Surrogate-model predictions

1. β-Ga2O3 (space group C2/m), Ca_Ga-Sn_Ga associate: surrogate hybrid DFT (HSE06) binding energy of the complex (Ca_Ga^{0} + Sn_Ga^{+} -> (Ca_Ga–Sn_Ga)^{+}, energy cost of separating the pair) 0.14 eV
2. h-BN, C_B-In_B associate: ML-estimated hybrid DFT (HSE06) binding energy of the complex (C_B^{0} + In_B^{0} -> (C_B–In_B)^{0}, energy cost of separating the pair) 0.62 eV
3. low quartz (O2Si), Nb_Si-H_i associate: ML-estimated hybrid DFT (HSE06) binding energy of the complex (Nb_Si^{-} + H_i^{-} -> (Nb_Si–H_i)^{2-}, energy cost of separating the pair) -0.11 eV
4. rhombohedral perovskite AlLaO3, In_Al-Si_Al associate: ML-predicted hybrid DFT (HSE06) binding energy of the complex (In_Al^{+} + Si_Al^{+} -> (In_Al–Si_Al)^{2+}, energy cost of separating the pair) 0.02 eV
5. o-HfO2 (space group Pca21), K_i-Na_i associate: surrogate hybrid DFT (HSE06) binding energy of the complex (K_i^{-} + Na_i^{-} -> (K_i–Na_i)^{2-}, energy cost of separating the pair) 0.49 eV
6. tetragonal O3SrTi, V_Sr-Ni_i associate: surrogate hybrid DFT (HSE06) binding energy of the complex (V_Sr^{0} + Ni_i^{2+} -> (V_Sr–Ni_i)^{2+}, energy cost of separating the pair) 1.17 eV
7. zinc-blende Si0.5Ge0.5, Mg_Ge-N_Si associate, ordered arrangement of the alloy atoms: ML-estimated hybrid DFT (HSE06) binding energy of the complex (Fermi energy at mid-gap, energy cost of separating the pair) 1.82 eV
8. w-AlN, Ag_Al-H_i associate: estimated hybrid DFT (HSE06) binding energy of the complex (Ag_Al^{2-} + H_i^{-} -> (Ag_Al–H_i)^{3-}, energy cost of separating the pair) -0.75 eV
9. beta-CSi, Cl_C-Ti_C associate: ML-hybrid DFT (HSE06) binding energy of the complex (Cl_C^{2+} + Ti_C^{0} -> (Cl_C–Ti_C)^{2+}, energy cost of separating the pair) 0.36 eV
10. rutile GeO2 (space group P42/mnm), Sr on Ge's site next to interstitial H: estimated hybrid DFT (HSE06) binding energy of the complex (neutral pair from neutral constituents, energy cost of separating the pair) 3.74 eV
11. monoclinic ordered Hf0.5Zr0.5O2 (space group Pc), Be_Hf-Sc_Zr associate, ordered arrangement of the alloy atoms: estimated hybrid DFT (HSE06) binding energy of the complex (Be_Hf^{2-} + Sc_Zr^{-} -> (Be_Hf–Sc_Zr)^{3-}, energy cost of separating the pair) -0.16 eV
12. θ-Al2O3, In_Al-In_Al associate: surrogate hybrid DFT (HSE06) binding energy of the complex (In_Al^{0} + In_Al^{+} -> (In_Al–In_Al)^{+}, energy cost of separating the pair) 0.07 eV
13. B3 AlAs, C_As-Si_Al associate: surrogate hybrid DFT (HSE06) binding energy of the complex (C_As^{-} + Si_Al^{+} -> (C_As–Si_Al)^{0}, energy cost of separating the pair) 0.51 eV
14. beta-Si3N4 (space group P63/m), I on N's site next to a vacancy of N: ML-hybrid DFT (HSE06) binding energy of the complex (I_N^{0} + V_N^{2-} -> (I_N–V_N)^{2-}, energy cost of separating the pair) 2.5 eV
15. zinc-blende InP (space group F-43m), As on In's site next to As on In's site: ML-hybrid DFT (HSE06) binding energy of the complex (Fermi energy at mid-gap, energy cost of separating the pair) 0.34 eV
16. monoclinic O2Zr (space group P21/c), Mg_Zr-Be_i associate: ML-estimated hybrid DFT (HSE06) binding energy of the complex (neutral pair from neutral constituents, energy cost of separating the pair) 7.49 eV
17. ZB AsGa, P_Ga-V_As associate: estimated hybrid DFT (HSE06) binding energy of the complex (neutral pair from neutral constituents, energy cost of separating the pair) 1.64 eV
18. α-BeO, F_O-Lu_Be associate: ML-predicted hybrid DFT (HSE06) binding energy of the complex (Fermi energy at the conduction band edge, energy cost of separating the pair) 3.23 eV
19. cubic O3Y2, Mo_Y-Y_O associate: ML-hybrid DFT (HSE06) binding energy of the complex (Mo_Y^{0} + Y_O^{-} -> (Mo_Y–Y_O)^{-}, energy cost of separating the pair) 2.31 eV
20. Si-I, Pd_Si-Zn_Si associate: ML-predicted hybrid DFT (HSE06) binding energy of the complex (Pd_Si^{+} + Zn_Si^{-} -> (Pd_Si–Zn_Si)^{0}, energy cost of separating the pair) 1.93 eV
21. wurtzite GaN (space group P63mc), Fe_Ga-W_Ga associate: surrogate hybrid DFT (HSE06) binding energy of the complex (neutral pair from neutral constituents, energy cost of separating the pair) 0.89 eV
22. diamond (C), Al_C-Cl_C associate: surrogate hybrid DFT (HSE06) binding energy of the complex (Al_C^{-} + Cl_C^{-} -> (Al_C–Cl_C)^{2-}, energy cost of separating the pair) 1.15 eV
23. cuprite (Cu2O), La_Cu-Fe_i associate: surrogate hybrid DFT (HSE06) binding energy of the complex (La_Cu^{2+} + Fe_i^{+} -> (La_Cu–Fe_i)^{3+}, energy cost of separating the pair) -1.05 eV
24. diamond-cubic Ge (space group Fd-3m), H_Ge-V_Ge associate: surrogate hybrid DFT (HSE06) binding energy of the complex (H_Ge^{3-} + V_Ge^{-} -> (H_Ge–V_Ge)^{4-}, energy cost of separating the pair) -0.13 eV
25. zinc-blende CdTe (space group F-43m), Br_Te-P_Te associate: surrogate hybrid DFT (HSE06) binding energy of the complex (Fermi energy at the valence band edge, energy cost of separating the pair) 0.12 eV
26. wurtzite OZn, Ba_Zn-Si_Zn associate: surrogate hybrid DFT (HSE06) binding energy of the complex (neutral pair from neutral constituents, energy cost of separating the pair) 0.23 eV
27. HfSiO4 (space group I41/amd), Ga on O's site next to Sr on Hf's site: ML-estimated hybrid DFT (HSE06) binding energy of the complex (Fermi energy at the conduction band edge, energy cost of separating the pair) -2.42 eV
28. monoclinic GaInO4Zn (space group P2/m), Ga_Zn-Ti_Ga associate, ordered arrangement of the alloy atoms: surrogate hybrid DFT (HSE06) binding energy of the complex (Fermi energy at the conduction band edge, energy cost of separating the pair) -0.32 eV
29. cubic MgO (space group Fm-3m), Li_Mg-Sn_Mg associate: ML-predicted hybrid DFT (HSE06) binding energy of the complex (Fermi energy at mid-gap, energy cost of separating the pair) 0.97 eV